Learned estimates of DFT results for known or invented materials (not first-principles results)

At the ML-r2SCAN+rVV10 level, RuO2 (110) on a SiC2N4 (100) substrate (remark: this method failed a lab check) shows a work of separation per unit area of 1.37 J/m2.
According to ML-r2SCAN+rVV10, SbC2N2F5 (Cmcm) has a bulk modulus K of 14.4 GPa.
According to ML-r2SCAN, La3MoO6 (I41/amd) has a shear modulus μ of 42.6 GPa.
At the ML-r2SCAN level, the gallium manganese oxide GaMnO5 (I-4) shows a bulk modulus K of 15.4 GPa.
At the ML-r2SCAN+rVV10 with HSE06 band edges level, Pm-3m Sc3InN(100) on P-3m1 MgO2H2(0001) (remark: this method failed a lab check) shows an electron Schottky barrier of 1.58 eV.
At the ML-r2SCAN with hybrid band edges level, amorphous N0.8Y0.2O2.3 on GaN (remark: a learned potential made the glass; this method failed a lab check) shows a CBO (N0.8Y0.2O2.3 − GaN) of 2.52 eV.
At the ML-r2SCAN level, the calcium titanium oxide Ca2TiO4 (P2_1/c) shows a CBM effective mass of 3.3 mₑ.
According to ML-r2SCAN with HSE06 band edges, the barium self-interstitial (Ba(i)) in Ba2Po7O16 (R-3) (at the allowed chemical potentials that minimize its formation energy) (remark: further charges may be stable) has a midgap formation energy of 4.14 eV.
At the ML-r2SCAN+rVV10 level, C9H14Br2N4 (P21/m) shows a hole effective mass m_p* of 5.4 mₑ.
According to ML-r2SCAN+rVV10 with HSE06 band edges, RuO2 (100) on monoclinic HfO2 (10-1) (remark: this method failed a lab check) has an electron Schottky barrier of 3.48 eV.
According to ML-r2SCAN+U+rVV10, the rubidium scandium tantalum bromide RbScTaBr6 (P-31c) has a hole effective mass m_p* of 13.1 mₑ.
At the ML-r2SCAN level, a neutral palladium-site vacancy (V(Pd)) in PdAu2 intermetallic (Fm-3m) (Pd-rich) shows a formation energy of 0.77 eV.
According to ML-r2SCAN, Ti/Ni site exchange in TiNi intermetallic (P4/mmm) (charge: 0) has a site-exchange energy for two neighboring atoms of 1.48 eV.
At the ML-r2SCAN level, Sb2O5 (P2_1/m) shows an ε_∞ (r2SCAN) of 4.15.
According to ML-r2SCAN+rVV10 with HSE06 band edges, a NdSF (001)/NaBr (100) heterostructure (remark: 4f levels left out) has a VBO (NdSF − NaBr) of 0.88 eV.
At the ML-r2SCAN+rVV10 level, glassy Sc0.68Nb0.18La0.14O1.68 (remark: a learned potential made the glass) shows a Young's modulus of 119 GPa.
At the ML-r2SCAN+rVV10 level, Cs4PrCdAu3Se3S6 (P2/c) shows a bulk modulus K of 26.4 GPa.
According to ML-r2SCAN, the iron hafnium telluride Fe3Hf2Te3 (P6_3/mcm) has a shear modulus μ of 26.9 GPa.
At the ML-r2SCAN level, the yttrium lutetium oxide Y3LuO6 (R-3m) (T = 300 K) shows a κ_L (isotopically pure) of 10.0 W/(m·K).
At the ML-r2SCAN level, Sc2TiGeN2 (P6_3/mmc) shows a ħω_p of 4.07 eV.
At the ML-r2SCAN level, the (105) surface of CrCd4Al7Sn4As16 (I-4) shows a specific surface energy of 0.74 J/m2.
At the ML model of the bands' velocities (r2SCAN, with PBEsol's spin-orbit correction) level, ZrTa2 intermetallic (P6_3/mmc) shows an intraband plasma energy at the r2SCAN level of 3.17 eV.
According to ML-r2SCAN with HSE06's shift, amorphous Mo38Ca31P31 oxide (remark: a learned potential made the glass; this method failed a lab check) has an estimated optical gap E_opt from Tauc extrapolation of 4.31 eV.
According to ML-r2SCAN+rVV10, PtRuP8F24(01-15) (R3m) has a specific surface energy of 0.09 J/m2.